Calculated results with some random noise added

1. monoclinic ZrO2, N replacing O next to F in an interstitial position: approximate hybrid DFT (HSE06) (remark: N_O–F_i(+4) can rearrange into a lower defect; the host may rearrange around N_O–F_i(+4); N_O–F_i can rearrange into a lower defect; the host may rearrange around F_i(0); F_i can rearrange into a lower defect) binding energy (positive if they attract) (N_O(+4) + F_i(0) → N_O–F_i(+4)) 1.87 eV
2. rutile SnO2, N replacing O next to an O vacancy: approximate hybrid DFT (HSE06) binding energy (positive if they attract) (Fermi level at mid-gap) 0.76 eV
3. 3C-SiC, O replacing C next to P replacing Si: approximate hybrid DFT (HSE06) binding energy (positive if they attract) (Fermi level at the conduction band's bottom) 1.33 eV
4. β-Si3N4 [P63/m], C on Si's site next to Hf on Si's site: approximate hybrid DFT (HSE06) binding energy (positive if they attract) (between neutral defects) 0.69 eV
5. HfSiO4 [I41/amd], La on Hf's site next to Si on Hf's site: approximate hybrid DFT (HSE06) binding energy (positive if they attract) (La_Hf(-1) + Si_Hf(-2) → La_Hf–Si_Hf(-3)) -0.41 eV
6. rock salt MgO, Sc replacing Mg next to H in an interstitial position: approximate hybrid DFT (HSE06) binding energy (positive if they attract) (Sc_Mg(+1) + H_i(-1) → Sc_Mg–H_i(0)) 1.18 eV
7. wurtzite GaN, P replacing N next to a N vacancy: approximate hybrid DFT (HSE06) binding energy (positive if they attract) (P_N(0) + v_N(+1) → P_N–v_N(+1)) 0.03 eV
8. InGaZnO4 [P2/m], Mg replacing Zn next to F in an interstitial position, ordered alloy phase: approximate hybrid DFT (HSE06) (remark: Mg_Zn–F_i can rearrange into a lower defect; F_i can rearrange into a lower defect) binding energy (positive if they attract) (Mg_Zn(0) + F_i(+2) → Mg_Zn–F_i(+2)) 0.13 eV